These calculated values have been blurred a little, so none is exact

α-quartz SiO2, S_O–O_i pair
functional: approximate HSE06
pair binding energy (S_O× + O_i× -> (S_O–O_i)×, positive means attraction): 2.71 eV

diamond cubic Si [Fd-3m], As on Si's site next to interstitial F
functional: approximate HSE06
pair binding energy (neutral defects, positive means attraction): 2.06 eV

zinc-blende GaAs [No. 216], O_As–O_As pair
functional: approximate HSE06
pair binding energy (O_As• + O_As• -> (O_As–O_As)••, positive means attraction): -0.11 eV

wurtzite GaN [P63mc], Be on Ga's site next to F on N's site
functional: approximate HSE06
pair binding energy (EF at the CBM, positive means attraction): 0.88 eV

diamond-cubic Ge, Al_Ge–Al_Ge pair
functional: approximate HSE06
remark: Al_Ge–Al_Ge(0) may not be converged
pair binding energy (Al_Ge′ + Al_Ge′ + 2 h⁺ -> (Al_Ge–Al_Ge)×, positive means attraction): -0.35 eV

wurtzite ZnO [No. 186], Cu_Zn–V_O pair
functional: approximate HSE06
pair binding energy (Cu_Zn× + V_O× + e⁻ -> (Cu_Zn–V_O)′, positive means attraction): 0.64 eV

rhombohedral LaAlO3 [No. 167], Si_Al–V_Al pair
functional: approximate HSE06
remark: the host may rearrange around Si_Al–v_Al(0)
pair binding energy (neutral defects, positive means attraction): 4.21 eV

m-ZrO2, C_O–Sr_Zr pair
functional: approximate HSE06
remark: C_O–Sr_Zr(+4) is lower with its parts further apart; the host may rearrange around C_O–Sr_Zr(+4); C_O–Sr_Zr(+4) may not be converged
pair binding energy (EF at midgap, positive means attraction): 2.16 eV

c-In2O3, C_O–C_O pair
functional: approximate HSE06
remark: a level of C_O–C_O may be missing
pair binding energy (neutral defects, positive means attraction): 5.51 eV

zircon-type HfSiO4, V_Hf–H_i pair
functional: approximate HSE06
remark: the host may rearrange around v_Hf–H_i(+2); the host may rearrange around v_Hf(+1)
pair binding energy (V_Hf• + H_i• -> (V_Hf–H_i)••, positive means attraction): 1.63 eV

monoclinic HfO2 [P21/c], Si on Hf's site next to interstitial O
functional: approximate HSE06
pair binding energy (Si_Hf× + O_i•• -> (Si_Hf–O_i)••, positive means attraction): 0.26 eV

anatase TiO2, F_O–N_O pair
functional: approximate HSE06
pair binding energy (neutral defects, positive means attraction): 1.79 eV

theta-Al2O3 [No. 12], Ga_Al–Si_Al pair
functional: approximate HSE06
pair binding energy (Ga_Al× + Si_Al′ -> (Ga_Al–Si_Al)′, positive means attraction): 0.69 eV

4H-SiC, S_C–C_i pair
functional: approximate HSE06
remark: S_C–C_i(0) has rearranged away from the named sites
pair binding energy (S_C• + C_i′ -> (S_C–C_i)×, positive means attraction): 3.17 eV

molybdenite (MoS2) [No. 194], Cl_S–Ti_Mo pair
functional: approximate HSE06
pair binding energy (EF at the VBM, positive means attraction): 1.12 eV

wurtzite AlN [No. 186], O_N–Y_Al pair
functional: approximate HSE06
pair binding energy (EF at midgap, positive means attraction): 0.28 eV

zinc-blende Si0.5Ge0.5, P_Ge–V_Si pair, an ordered alloy
functional: approximate HSE06
pair binding energy (EF at the CBM, positive means attraction): 1.23 eV

zinc-blende GaP [No. 216], O_P–V_Ga pair
functional: approximate HSE06
remark: v_Ga can rearrange into a lower defect
pair binding energy (O_P• + V_Ga′ -> (O_P–V_Ga)×, positive means attraction): 2.05 eV

rutile GeO2 [P42/mnm], As on Ge's site next to As on Ge's site
functional: approximate HSE06
pair binding energy (EF at the CBM, positive means attraction): 0.28 eV

ordered Hf0.5Zr0.5O2 [No. 7], C_O–Ti_Hf pair, an ordered alloy
functional: approximate HSE06
pair binding energy (C_O′′ + Ti_Hf× -> (C_O–Ti_Hf)′′, positive means attraction): 0.57 eV

rutile SnO2 [P42/mnm], Nb on Sn's site next to Zn on Sn's site
functional: approximate HSE06
pair binding energy (Nb_Sn• + Zn_Sn′′ -> (Nb_Sn–Zn_Sn)′, positive means attraction): 1.49 eV

cubic Y2O3 [No. 206], F_O–V_Y pair
functional: approximate HSE06
pair binding energy (EF at the CBM, positive means attraction): 0.73 eV

2H-WSe2 [P63/mmc], Cl on Se's site next to Ta on W's site
functional: approximate HSE06
pair binding energy (Cl_Se• + Ta_W′ -> (Cl_Se–Ta_W)×, positive means attraction): 1.37 eV